Crystal & Symmetry & Theory & Formation energy from the elements [eV atom⁻¹] \\
\hline
BaIrGe$_2$ & Cmcm, No. 63 & ML-r2SCAN+rVV10 & -0.62 \\
Hf$_4$GaB & Cmcm, No. 63 & ML-r2SCAN meta-GGA & -0.44 \\
Hf4Nb2C5 & C2/m & ML-r2SCAN meta-GGA & -0.93 \\
La$_4$AuSbTe$_2$ & P2/m, No. 10 & ML-r2SCAN+rVV10 & -1.49 \\
N$_3$Br (bromine azide) & Cmc2$_1$, No. 36 & ML-HSE06+D3 & 0.26 \\
Rb2GeSe3 & P21/c & ML-r2SCAN+rVV10 & -1.02 \\
Ca$_2$Co$_5$CuSb$_3$Au$_7$ & P6$_3$/mmc, No. 194 & ML-r2SCAN meta-GGA & -0.19 \\
Ta$_7$MgAu$_8$F$_{32}$ & I422, No. 97 & ML-PBE0 & -2.53 \\
CsLi6BiO6 & R-3m & ML-r2SCAN meta-GGA & -1.78 \\
ScTiAl$_2$V$_2$Co$_2$ & Pmmm, No. 47 & ML-r2SCAN meta-GGA & -0.32 \\
Ag9ZnGa2 & P4/mmm & ML-r2SCAN meta-GGA & 0.01 \\
Zr$_2$F & P$\bar{3}$m1, No. 164 & ML-r2SCAN meta-GGA & -1.58 \\